Task: estimate the ML-r²SCAN+rVV10 result for Fm-3m NiSi2(111) on Fm-3m LaSe(100).
Answer: contact potential 2.4 eV

Q: What does ML-r²SCAN+rVV10 give for Fm-3m Ir2P(111) on P63/mmc Hf(0001)?
A: The contact potential is 0.5 eV.

Q: What does ML-r²SCAN+rVV10 give for a Co₂Al₉(001)/Cu₃Sn(100) stack?
A: The contact potential is -0.4 eV.

Task: estimate the ML-r²SCAN+rVV10 result for a Ni₃P(110)/Nb₃Pt(111) stack.
Answer: contact potential 0.9 eV

Task: estimate the ML-r²SCAN+rVV10 result for an YMg(100)/Co₂FeSi(100) stack.
Answer: contact potential -1.4 eV

Q: What does ML-r²SCAN+rVV10 give for P63/mmc Be(0001) on C2/m NbSb2(20-1)?
A: The contact potential is 0.5 eV.

Q: What does ML-r²SCAN+rVV10 give for I4/mmm Gd2BiO2(103) on P63/mmc VP(10-10)?
A: The contact potential is -1.2 eV.

Task: estimate the ML-r²SCAN+rVV10 result for a TiAl₃(001)/CuTe(001) stack.
Answer: contact potential -0.4 eV

Task: estimate the ML-r²SCAN+rVV10 result for a Mg(0001)/TiSi₂(021) (Cmcm) stack.
Answer: contact potential -1.1 eV

Task: estimate the ML-r²SCAN+rVV10 result for Im-3m Li(100) on I4/m Nb5Se4(110).
Answer: contact potential -0.7 eV

Q: What does ML-r²SCAN+rVV10 give for an Yb(100)/LaCuO₃(011̄2) stack?
A: The contact potential is -3.1 eV.

Task: estimate the ML-r²SCAN+rVV10 result for a ZrC(100)/Co₂B(110) stack.
Answer: contact potential -0.7 eV

Task: estimate the ML-r²SCAN+rVV10 result for P63/mmc Mg(0001) on Fm-3m Ac(100).
Answer: contact potential 1.1 eV

Q: What does ML-r²SCAN+rVV10 give for a tetragonal YSi₂(001)/MnSb(101̄0) stack?
A: The contact potential is -0.1 eV.

Task: estimate the ML-r²SCAN+rVV10 result for I-4 Ni3P(101) on Pnma ZrGe(001), fit 2.
Answer: contact potential 1.1 eV

Task: estimate the ML-r²SCAN+rVV10 result for P-6m2 MoP(10-10) on Pa-3 PdAs2(110).
Answer: contact potential 0.6 eV